Learned estimates of DFT results for real and hypothetical materials.

Crystal, Method, Remark, Valence offset (film less substrate) [eV]
monoclinic TaON(100)/C-type Gd₂O₃(110) heterostructure, ML-r2SCAN+rVV10 with HSE06 band edges, 4f levels left out, 0.14
F-43m ZnSe(100) on Pnnm Bi2O2S(110), ML-r2SCAN+rVV10 with HSE06 band edges, -, 0.60
"eulytine-type Bi₄Ge₃O₁₂(110)/kesterite-type Cu₂ZnSnS₄(001) heterostructure, coincidence cell 3", ML-r2SCAN+rVV10 with HSE06 band edges, -, -2.12
F-43m SiGe(110) on F-43m CdSe(110), ML-r2SCAN+rVV10 with HSE06 band edges, -, 1.47
eulytine-type Bi₄Ge₃O₁₂(100)/rhombohedral AgScO₂(011̄2) heterostructure, ML-r2SCAN+rVV10 with HSE06 band edges, -, -1.00
Pna21 ZnGeN2(010) on P63mc AlN(11-20), ML-r2SCAN+rVV10 with HSE06 band edges, -, 0.63
R-3 MgTiO3(0001) on P-3m1 BaMg2As2(10-11), ML-r2SCAN+rVV10 with HSE06 band edges, -, -4.02
rhombohedral RbHoS₂(101̄4)/tetragonal BaTiO₃(110) heterostructure, ML-r2SCAN+rVV10 with HSE06 band edges, 4f levels left out, 2.12